Estimates for ideal, clean interfaces

## In(101)/rock salt-type NaCl(110) interface
ML-predicted r²SCAN+rVV10 results
remark: this method failed a lab check: a work of adhesion's change between two substrates
W_sep: 0.34 J/m²

## β-W(111)/MgAu(111)
ML-predicted r²SCAN+rVV10 results
W_sep: 3.43 J/m²

## TaC(100)/InTe(111)
ML-predicted r²SCAN+rVV10 results
W_sep: 0.97 J/m²

## Ir(110)/K₂O(110)
ML-predicted r²SCAN+rVV10 results
remark: this method failed a lab check: work of separation
W_sep: 1.59 J/m²

## P42/mnm MnO2(110) on I4/mcm Ba3TiS5(001)
ML-predicted r²SCAN+rVV10 results
W_sep: 1.42 J/m²

## Fd-3m NdMg2(110) on P63/m Nb3Se4(10-10)
ML-predicted r²SCAN+rVV10 results
W_sep: 1.76 J/m²

## HoMg(100)/CuGaO₂(011̄2)
ML-predicted r²SCAN+rVV10 results
remark: this method failed a lab check: work of separation
W_sep: 2.67 J/m²

## P6322 Ni3N(0001) on P63/mmc Cd(0001)
ML-predicted r²SCAN+rVV10 results
W_sep: 2.69 J/m²

## V₃S(110)/ZrRu(110)
ML-predicted r²SCAN+rVV10 results
W_sep: 3.49 J/m²

## R-3c Ni3C(01-12) on Pnma Ca2Si(100)
ML-predicted r²SCAN+rVV10 results
remark: this method failed a lab check: work of separation
W_sep: 2.7 J/m²

## Sr₃V₂O₈(0001)/KO(111)
ML-predicted r²SCAN+rVV10 results
W_sep: 0.64 J/m²

## CuAu₃(110)/Sr₂TiO₄(110)
ML-predicted r²SCAN+rVV10 results
remark: this method failed a lab check: work of separation
W_sep: 0.89 J/m²

## Cd(0001)/MnP-type PdSi(111) interface
ML-predicted r²SCAN+rVV10 results
remark: this method has passed no lab check, and failed one on pairs that react
W_sep: 1.64 J/m²

## Nb₂Se(001)/PtSn(101̄0)
ML-predicted r²SCAN+rVV10 results
W_sep: 1.06 J/m²

## Cmcm ZrSi(111) on P6/mmm TiB2(0001)
ML-predicted r²SCAN+rVV10 results
W_sep: 4.27 J/m²

## Pm-3m Rb3AuO(110) on Fm-3m Rb2PtCl6(110)
ML-predicted r²SCAN+rVV10 results
W_sep: 0.46 J/m²

## YB₂(112̄0)/Ir₃Si₄(100)
ML-predicted r²SCAN+rVV10 results
W_sep: 3.71 J/m²

## Pm-3m SrMg(110) on Fm-3m MgO(100)
ML-predicted r²SCAN+rVV10 results
remark: this method failed a lab check: work of separation
W_sep: 0.44 J/m²

## K(100)/cubic GeTe(100)
ML-predicted r²SCAN+rVV10 results
remark: this method failed a lab check: work of separation
W_sep: 0.64 J/m²

## Nb₄N₅(100)/Rb₂O(111)
ML-predicted r²SCAN+rVV10 results
remark: this method failed a lab check: work of separation
W_sep: 0.62 J/m²

## PdGe(011)/Ta₂O₅(100)
ML-predicted r²SCAN+rVV10 results
remark: this method failed a lab check: work of separation
W_sep: 0.69 J/m²

## Pd₃Sn(110)/LaInO₃(110)
ML-predicted r²SCAN+rVV10 results
remark: this method failed a lab check: work of separation
W_sep: 1.31 J/m²

## Pm-3m TbZn(110) on P4mm BaTiO3(210)
ML-predicted r²SCAN+rVV10 results
remark: this method failed a lab check: work of separation
W_sep: 2.16 J/m²

## Au(111)/ZrRu(111)
ML-predicted r²SCAN+rVV10 results
W_sep: 3.38 J/m²